Surrogate-model predictions

- HfZrO4 in #7, pair made of a W-for-Hf substitution and an interstitial Cu atom (W_Hf–Cu_i), an ordered alloy: ML-predicted HSE06 (remark: shallow levels aren't counted) transition level above valence band (+2/+1) 3.27 eV
- hexagonal GaN, pair made of an O-for-N substitution and a Sr-for-Ga substitution (O_N–Sr_Ga): ML-HSE06 (remark: shallow levels aren't counted) transition level above valence band (+1/0) 0.23 eV
- monoclinic Ga2O3, pair made of a S-for-O substitution and a Ta-for-Ga substitution (S_O–Ta_Ga): ML-estimated HSE06 (remark: shallow levels aren't counted) transition level above valence band (+1/0) 3.67 eV
- monoclinic HfO2, pair made of a Ta-for-Hf substitution and a W-for-Hf substitution (Ta_Hf–W_Hf): surrogate HSE06 (remark: shallow levels aren't counted) transition level above valence band (+2/+1) 3.28 eV
- wurtzite AlN, pair made of an As-for-Al substitution and a Zr-for-Al substitution (As_Al–Zr_Al): ML-predicted HSE06 (remark: shallow levels aren't counted) transition level above valence band (+1/0) 4.15 eV
- hexagonal La2O3, pair made of a N-for-O substitution and an interstitial Ni atom (N_O–Ni_i): ML-estimated HSE06 (remark: shallow levels aren't counted) transition level above valence band (+2/+1) 1.85 eV
- zinc-blende SiGe in #216, pair made of a Ga-for-Si substitution and a Mn-for-Si substitution (Ga_Si–Mn_Si), an ordered alloy: ML-estimated HSE06 (remark: shallow levels aren't counted) transition level above valence band (0/-1) 0.37 eV
- α-quartz SiO2 in P3221, B on Si's site next to Zn on Si's site: ML-HSE06 (remark: shallow levels aren't counted) transition level above valence band (-2/-3) 4.67 eV
- α-Al2O3, pair made of a Ta-for-Al substitution and an Al vacancy defect (Ta_Al–Vac_Al): ML-estimated HSE06 (remark: shallow levels aren't counted) transition level above valence band (+2/+1) 0.63 eV
- C in #227, pair made of substitutional Zr and an interstitial H atom (Zr_C–H_i): ML-estimated HSE06 (remark: shallow levels aren't counted) transition level above valence band (+1/0) 2.82 eV
- diamond cubic Si, pair made of substitutional C and an interstitial vanadium atom: surrogate HSE06 (remark: shallow levels aren't counted) transition level above valence band (+2/+1) 0.32 eV
- rutile SnO2 in P42/mnm, Ni on Sn's site next to Ta on Sn's site: ML-estimated HSE06 (remark: shallow levels aren't counted) transition level above valence band (0/-1) 1.38 eV
- rhombohedral perovskite LaAlO3, pair made of a Fe-for-La substitution and a Se-for-O substitution (Fe_La–Se_O): estimated HSE06 (remark: shallow levels aren't counted) transition level above valence band (+2/0) 1.42 eV
- diamond-cubic Ge, pair made of substitutional K and an interstitial Li atom (K_Ge–Li_i): ML-estimated HSE06 (remark: shallow levels aren't counted) transition level above valence band (+1/0) 0.07 eV
- MgO in #225, pair made of a Te-for-O substitution and an interstitial Ni atom (Te_O–Ni_i): ML-predicted HSE06 (remark: shallow levels aren't counted) transition level above valence band (+4/+3) 0.55 eV
- hafnon (HfSiO4), pair made of a W-for-Si substitution and a Zr-for-Si substitution (W_Si–Zr_Si): ML-predicted HSE06 (remark: shallow levels aren't counted) transition level above valence band (0/-1) 5.99 eV